Calculated results with some random noise added

* bixbyite In2O3 [Ia-3], F on O's site next to N on O's site: approximate HSE06 (remark: F_O–N_O(+5) may not be converged; N_O(+5) may not be converged) complex binding energy with E_F at the host's own trapped hole's level -1.17 eV
* 4H-SiC [P63mc], single Cl atom replacing C directly beside the H interstitial: approximate HSE06 binding energy evaluated at mid-gap 2.35 eV
* bulk 2H-WSe2, 1NN complex of a vacant W site with the Ta_W substitutional defect: approximate HSE06 binding energy when E_F lies at the valence band's top 1.21 eV
* monoclinic ZrO2 [P21/c], F on O's site next to Y on Zr's site: approximate HSE06 (remark: the host may rearrange around Y_Zr(+1)) binding energy when E_F lies at the host's own trapped hole's level 0.1 eV
* α-Al2O3, one Hf atom in place of a host Al atom and the Hf-on-Al substitution on neighbouring sites: approximate HSE06 complex binding energy, Hf_Al(-1) + Hf_Al(-1) → Hf_Al–Hf_Al(-2) 1.38 eV
* periclase (MgO), nearest-neighbour pair of one Li atom in place of a host Mg atom and Al on the Mg sublattice: approximate HSE06 pair binding energy for a Fermi level at the conduction band's bottom 0.44 eV
* diamond-cubic Ge [Fd-3m], substitutional B on the Ge site and N at a site normally held by Ge on neighbouring sites: approximate HSE06 defect-pair binding energy for B_Ge(-1) + N_Ge(+1) → B_Ge–N_Ge(0) -0.4 eV
* HfZrO4 [Pc], Sr_Hf-Y_Hf pair, an ordered alloy: approximate HSE06 binding energy at E_F = mid-gap -0.55 eV
* zinc-blende GaAs, As on Ga's site next to B on Ga's site: approximate HSE06 binding energy (positive if they attract) (As_Ga(0) + B_Ga(0) → As_Ga–B_Ga(0)) 0.55 eV
* beta-Ga2O3, complex of Be in place of one Ga atom and Zn in place of one Ga atom: approximate HSE06 (remark: the host may rearrange around Be_Ga–Zn_Ga(+1)) binding energy of the pair in charge state +1 -0.01 eV
* polar orthorhombic HfO2, F_O-Si_Hf pair: approximate HSE06 binding energy (positive if they attract) (between neutral defects) 1.15 eV
* cubic diamond (C), Si atom occupying a C site beside As on the C site: approximate HSE06 fixed-charge binding energy (q = -1) -0.36 eV
* zinc-blende GaSb, Te_Sb-V_Ga complex: approximate HSE06 stabilization energy of the pair in Te_Sb(+1) + v_Ga(-1) → Te_Sb–v_Ga(0) 0.97 eV
* low quartz (SiO2), single K interstitial and the B-on-Si substitution side by side: approximate HSE06 binding energy of the pair in charge state +1 0.71 eV
* wurtzite ZnO, Cu occupying one Zn site paired with a single O vacancy at nearest-neighbour distance: approximate HSE06 binding energy (positive if they attract) (Cu_Zn(0) + v_O(+1) → Cu_Zn–v_O(+1)) 0.92 eV
* bixbyite Sc2O3, H_i defect adjacent to the Mg_Sc substitutional defect: approximate HSE06 (remark: the host may rearrange around Mg_Sc(+1)) binding energy (positive if they attract) (Fermi level at the host's own trapped hole's level) -0.6 eV
* HfSiO4 [I41/amd], Y on Hf's site next to a vacancy of O: approximate HSE06 binding energy (positive if they attract) (Y_Hf(-1) + v_O(0) → Y_Hf–v_O(-1)) 0.15 eV
* silicon, In at a site normally held by Si and a single S atom replacing Si on neighbouring sites: approximate HSE06 pair binding energy (In_Si(-1) + S_Si(+1) → In_Si–S_Si(0)) 1.09 eV
* wurtzite AlN, nearest-neighbor pair of Ga replacing an Al atom and substitutional C on the N sublattice: approximate HSE06 (remark: C_N–Ga_Al(+5) may not be converged; C_N(+5) may not be converged) reaction energy gain for C_N(+5) + Ga_Al(0) → C_N–Ga_Al(+5) 1.07 eV
* zinc-blende SiGe [F-43m], substitutional As on the Si site adjacent to one Ga atom in place of a host Si atom, an ordered alloy: approximate HSE06 (remark: As_Si–Ga_Si(0) can rearrange into a lower defect) equilibrium binding energy at the valence band's top -0.05 eV
* zinc-blende GaP [F-43m], single Te atom replacing P with the Te-on-P substitution as its nearest neighbour: approximate HSE06 binding energy of the +2 complex -0.21 eV
* 2H-MoS2 [P63/mmc], P on S's site next to Se on S's site: approximate HSE06 (remark: P_S–Se_S(-1) has its parts in two layers) energy released by the reaction P_S(-1) + Se_S(0) → P_S–Se_S(-1) 0.11 eV
* alpha-GaN, Ca on Ga's site next to In on Ga's site: approximate HSE06 charge-conserving binding energy for Ca_Ga(-1) + In_Ga(0) → Ca_Ga–In_Ga(-1) 0.31 eV
* h-BN [P63/mmc], C replacing a N atom next to Mg replacing a B atom: approximate HSE06 equilibrium binding energy at the valence band's top 0.99 eV
* sphalerite (ZnS), vacant Zn site next to a vacancy on the Zn site: approximate HSE06 (remark: v_Zn–v_Zn(-4) is lower with its parts further apart; v_Zn–v_Zn(-4) may not be converged; v_Zn–v_Zn can rearrange into a lower defect) binding energy of the pair in charge state -4 -1.99 eV
* rutile GeO2, first-neighbour pair formed by a vacant Ge site and a single O vacancy: approximate HSE06 (remark: the host may rearrange around v_Ge–v_O(+1); v_Ge–v_O can rearrange into a lower defect; the host may rearrange around v_Ge(-1); v_Ge can rearrange into a lower defect) binding energy for v_Ge(-1) + v_O(+2) → v_Ge–v_O(+1) 3.19 eV
* ZrSiO4 [I41/amd], Al_Si substitutional defect adjacent to a single Y atom replacing Zr: approximate HSE06 fixed-charge binding energy for Al_Si(0) + Y_Zr(-1) → Al_Si–Y_Zr(-1) -0.17 eV